# A fitted model's guesses for materials that may not exist

- amorphous Zr21.1La11.7Al3.5Si2.7O42.1N18.9: ML-r²SCAN with HSE06's shift (remark: a learned potential made the glass; this method failed a lab check) refractive index at 633 nm 2.287
- OsRh2 in Fddd: ML-r2SCAN meta-GGA universal elastic anisotropy index 0.155